S₁₃Sb₃₀Si₅₇ glass
functional: ML-r2SCAN+rVV10
remark: a learned potential made the glass
density: 3.89 g cm⁻³

Sc₀.₈₇La₀.₁₃O₁.₅ glass
functional: ML-r2SCAN+rVV10
remark: a learned potential made the glass
density: 4.29 g cm⁻³

amorphous Ni79Y21 oxynitride with 87% N
functional: ML-r2SCAN+rVV10
remark: a learned potential made the glass
density: 5.88 g cm⁻³

TiO₂/La₂O₃-doped ZrO₂ glass (13.8 mol% TiO₂ and 6.4 mol% La₂O₃)
functional: ML-r2SCAN+rVV10
remark: a learned potential made the glass
density: 5.44 g cm⁻³